ML-r2SCAN+U gives RaSrFeAs2O6 (#12) a volume scaling exponent of the magnetic moment of 0.03.

ML-r2SCAN+rVV10 gives Cu2CaSnTeSe3 (#8) a volume scaling exponent of the magnetic moment of 0.50.

ML-r2SCAN+U gives Pb2SnV2O8(OH) (P21/m) a volume scaling exponent of the magnetic moment of 0.17.

ML-r2SCAN+U predicts that NiTiV4O12 (C2) has a volume scaling exponent of the magnetic moment of 0.00.

ML-r2SCAN+U gives Ho4CoO8 (C2/c) (remark: 4f moments left out) a volume scaling exponent of the magnetic moment of 0.85.

ML-r²SCAN predicts that Fe4Co2GePt (#115) has a volume scaling exponent of the magnetic moment of 0.54.

ML-r²SCAN predicts that EuCo2Mg3 (#63) has a volume scaling exponent of the magnetic moment of 0.25.

ML-r²SCAN gives Ba3MnN2F (#123) a volume scaling exponent of the magnetic moment of 0.35.

ML-r²SCAN gives ordered Al1.25Ga3.75Co6W (#162) a volume scaling exponent of the magnetic moment of 2.05.

ML-r²SCAN predicts that Li2MnSnTe4 (#33) has a volume scaling exponent of the magnetic moment of 0.08.

ML-r²SCAN gives MnPt7Ga2 (#139) a volume scaling exponent of the magnetic moment of 0.39.

ML-r2SCAN+U predicts that NiInVF6 (#5) has a volume scaling exponent of the magnetic moment of 0.00.

ML-r²SCAN gives MnP2 (P6/mmm) a volume scaling exponent of the magnetic moment of 1.62.

ML-r²SCAN gives Ca12Zn2Cu (#72) a volume scaling exponent of the magnetic moment of 0.01.

ML-r²SCAN gives Ti6CuSb2 (#189) a volume scaling exponent of the magnetic moment of 7.29.

ML-r2SCAN+U gives CaCeAlO4 (#107) a volume scaling exponent of the magnetic moment of 0.18.

ML-r²SCAN gives Eu2Au6Pb3 (#167) a volume scaling exponent of the magnetic moment of -0.02.

ML-r2SCAN+U gives AgCuFeCrO4 (P1) a volume scaling exponent of the magnetic moment of 0.14.

ML-r2SCAN+U gives CoTiMn4O12 (#5) a volume scaling exponent of the magnetic moment of 0.34.

ML-r2SCAN+U predicts that Mg2MnPO6 (#1) has a volume scaling exponent of the magnetic moment of 0.23.

ML-r²SCAN predicts that Mn2Al3FeSn6 (#166) has a volume scaling exponent of the magnetic moment of 1.29.

ML-r²SCAN predicts that TiVWMo3 (#47) has a volume scaling exponent of the magnetic moment of 9.77.

ML-r2SCAN+U gives Sr2FeAsO6 (#14) a volume scaling exponent of the magnetic moment of 0.06.

ML-r2SCAN+U gives CaMgNiF6 (#163) a volume scaling exponent of the magnetic moment of -0.03.

ML-r²SCAN predicts that Ca6Tl3CrF20 (Imm2) has a volume scaling exponent of the magnetic moment of -0.02.

ML-r²SCAN predicts that SrNiSeO6 (P-31c) has a volume scaling exponent of the magnetic moment of 0.37.

ML-r²SCAN gives CrSnPd3F3 (#12) a volume scaling exponent of the magnetic moment of 0.17.

ML-r²SCAN predicts that Ca5Zr3Si6Ni3Ag3 (#162) has a volume scaling exponent of the magnetic moment of 0.70.

ML-r²SCAN gives MnNiOSn (#216) a volume scaling exponent of the magnetic moment of 0.35.

ML-r2SCAN+rVV10 gives C4H8MoO6 (#2) a volume scaling exponent of the magnetic moment of 0.03.

ML-r²SCAN gives Li4Co2Mo9N3 (#9) a volume scaling exponent of the magnetic moment of 2.05.